# Values estimated by a neural network for materials that may not exist (not calculations)

Ca₃GeO(121)/AlP(110) junction / ML-r2SCAN+rVV10 (remark: this method failed a lab check) / work of separation: 1.22 J/m²
MgAl₂Se₄(0001)/SrBi₂Ta₂O₉(100) stack / ML-r2SCAN+rVV10 with HSE06 band edges / valence offset (film less substrate): 2.62 eV
calcium rhenium nitride Ca₃ReN₃ [P6₃/m, No. 176], (10-10) surface plane / ML-DFT-r2SCAN / work function: 2.59 eV
GaB₃Se₂S₄ [I4₁md, No. 109] / ML-r2SCAN+rVV10 / mean lattice thermal conductivity with one isotope of each element at 300 K by the Boltzmann equation in r2SCAN: 9.0 W/(m K)
BaCu₂GeS₄ [P3₁21, No. 152] / ML-r2SCAN+rVV10 (remark: without LO-TO splitting) / top optical phonon: 398 cm⁻¹
sodium gold fluoride NaAuF₄ [C2/c, No. 15] / ML-DFT-r2SCAN / static permittivity: 4.74
β-W(100)/NaCl(100) junction, coincidence cell 2 / ML-r2SCAN+rVV10 (remark: this method failed a lab check) / work of separation: 0.65 J/m²
F-43m VFeSb(110) on Pnma SrV2O6(001) / ML-r2SCAN+rVV10 with HSE06 band edges / valence offset (film less substrate): 3.07 eV
intermetallic LaCu₅ [R3c, No. 161] / ML-DFT-PBEsol / resistivity at 300 K: 42.2 μΩ cm
Mg3W on amorphous HfO2 with 4.5 O/nm² between them / ML-DFT-r2SCAN (remark: a learned potential made the glass; this method failed a lab check) / effective work function: 3.41 eV
In0.75Al0.1875Ga0.0625Sb/MgTe on MgTe(110) / ML-HSE06 with spin–orbit coupling (remark: this method failed a lab check) / electron barrier from the first layer into the second: 1.13 eV
intermetallic MnNi₃ [Pm-3m, No. 221] / ML-r2SCAN, from the Fermi surface / mean plasma frequency: 5.99 eV
Zr₃Ir on a c-BN(001) substrate / ML-r2SCAN with HSE06 band edges (remark: this method failed a lab check) / electron barrier: 3.50 eV
LaScO₃/SrHfO₃ grown on K₀.₅Ag₀.₅NbO₃(001) / an ML model of a dielectric-dependent hybrid with spin–orbit coupling (remark: this method failed a lab check) / hole barrier from the first layer into the second: 0.55 eV
Sc6ZnNiN2 [Cmmm] / ML-DFT-r2SCAN / plasma frequency: 2.14 eV
GeBr [R-3m, No. 166], (0001) surface plane / ML-RPBE / adsorption energy of N by RPBE: 2.60 eV